Machine-learning estimates, not calculations

{"compound": "zinc-blende GaP", "system": "Be on Ga's site next to Si on Ga's site", "method": "ML-predicted HSE06", "complex binding energy with E_F at the valence band's top [eV]": 0.34}
{"compound": "2H-AlN", "system": "nearest-neighbor pair of Na at an Al site and substitutional Mn on the Al sublattice", "method": "ML-HSE06", "pair binding energy for a Fermi level at the valence band's top [eV]": 0.14}
{"compound": "cubic GaAs", "system": "Fe substituting for Ga paired with the Ni_i defect at nearest-neighbour distance", "method": "surrogate HSE06", "binding energy evaluated at the conduction band's bottom [eV]": 0.31}
{"compound": "monoclinic ZrO2", "system": "1NN complex of a single Y atom replacing Zr with one Zn atom in place of a host Zr atom", "method": "surrogate HSE06", "binding energy (attraction positive) for Y_Zr(0) + Zn_Zr(+1) → Y_Zr–Zn_Zr(+1) [eV]": 1}
{"compound": "h-BN", "space_group": "P63/mmc", "system": "Sr on B's site next to interstitial Cl", "method": "ML-HSE06", "fixed-charge binding energy (q = 0) [eV]": 2.7}
{"compound": "α-quartz SiO2", "system": "interstitial Li next to interstitial Na", "method": "ML-estimated HSE06", "binding energy (positive if they attract) (Li_i(-1) + Na_i(+1) → Li_i–Na_i(0)) [eV]": 2.18}
{"compound": "4H-SiC", "space_group": "P63mc", "system": "complex of one In atom in place of a host C atom and a single Si atom replacing C at nearest-neighbour separation", "method": "estimated HSE06", "E_B (neutral) [eV]": 0.31}
{"compound": "cubic Sc2O3", "space_group": "Ia-3", "system": "Si_Sc substitutional defect in the first coordination shell of the Nb-on-Sc substitution", "method": "ML-estimated HSE06", "complex binding energy, Nb_Sc(+2) + Si_Sc(+1) → Nb_Sc–Si_Sc(+3) [eV]": 0.09}
{"compound": "alpha-GaN", "system": "zinc in place of one gallium atom paired with a nickel atom at an interstitial site", "method": "ML-predicted HSE06", "association energy for Zn_Ga(-1) + Ni_i(0) → Zn_Ga–Ni_i(-1) [eV]": 0.34}
{"compound": "bixbyite In2O3", "system": "interstitial Ni and one F atom in place of a host O atom side by side", "method": "ML-estimated HSE06", "binding energy when E_F lies at the conduction band's bottom [eV]": 0.14}
{"compound": "ZrSiO4", "space_group": "I41/amd", "system": "complex of Ag in place of one Zr atom and Mg on the Si site", "method": "estimated HSE06", "defect-pair binding energy for Ag_Zr(0) + Mg_Si(+1) → Ag_Zr–Mg_Si(+1) [eV]": 1.2}
{"compound": "MgO", "space_group": "Fm-3m", "system": "nearest-neighbor pair of a vacancy on the O site and a Nb_Mg substitution", "method": "ML-predicted HSE06", "equilibrium binding energy at mid-gap [eV]": -0.05}
{"compound": "zinc-blende SiGe", "system": "P on the Ge sublattice and the Be_Si substitutional defect side by side, an ordered alloy", "method": "estimated HSE06", "fixed-charge binding energy (q = -1) [eV]": 1}
{"compound": "sapphire (Al2O3)", "system": "complex of Ge at an Al site and substitutional Li on the Al sublattice", "method": "estimated HSE06", "association energy for Ge_Al(+1) + Li_Al(0) → Ge_Al–Li_Al(+1) [eV]": 0.45}
{"compound": "bixbyite Y2O3", "system": "Mg_Y substitutional defect immediately neighbouring Mn occupying one Y site", "method": "surrogate HSE06", "binding energy for Mg_Y(-1) + Mn_Y(+1) → Mg_Y–Mn_Y(0) [eV]": 0.52}
{"compound": "polar orthorhombic HfO2", "space_group": "Pca21", "system": "first-neighbour pair formed by one Lu atom in place of a host Hf atom and a single Cr interstitial", "method": "ML-estimated HSE06", "reaction energy gain for Lu_Hf(-1) + Cr_i(+2) → Lu_Hf–Cr_i(+1) [eV]": 0.57}
{"compound": "sinoite (Si2N2O)", "system": "nearest-neighbour configuration of a single Sb atom replacing Si and the O vacancy", "method": "ML-HSE06", "energy released by the reaction Sb_Si(0) + v_O(0) → Sb_Si–v_O(0) [eV]": 2.67}
{"compound": "zinc-blende ZnTe", "system": "one Si atom in place of a host Zn atom immediately neighbouring an extra Fe atom between lattice sites", "method": "surrogate HSE06", "binding energy with pair and constituents neutral [eV]": 0.53}
{"compound": "crystalline InGaZnO4, with Ga and Zn ordered in rows", "system": "substitutional Ga on the Zn sublattice next to Mg in place of one In atom", "method": "surrogate HSE06", "stabilization energy of the pair in Ga_Zn(+1) + Mg_In(-1) → Ga_Zn–Mg_In(0) [eV]": 0.35}
{"compound": "bulk 2H-WSe2", "system": "complex of In substituting for W and substitutional Zr on the W sublattice", "method": "ML-estimated HSE06", "binding energy of the -3 complex [eV]": -0.76}
{"compound": "alpha-Ge", "system": "Cl at an interstitial site next to As at a site normally held by Ge", "method": "surrogate HSE06", "binding energy (positive if they attract) (between neutral defects) [eV]": 0.62}
{"compound": "silicon", "system": "Be atom occupying a Si site paired with an extra, interstitial Cl atom", "method": "ML-HSE06", "binding energy for Be_Si(-2) + Cl_i(+1) → Be_Si–Cl_i(-1) [eV]": 1.55}
{"compound": "c-BAs", "system": "Hf occupying one B site paired with the Na_B substitutional defect at nearest-neighbour distance", "method": "ML-predicted HSE06", "binding energy associated with Hf_B(+1) + Na_B(0) → Hf_B–Na_B(+1) [eV]": 0.6}
{"compound": "hafnon (HfSiO4)", "system": "Zr on Hf's site next to a vacancy of Si", "method": "ML-HSE06", "binding energy when E_F lies at mid-gap [eV]": 0.35}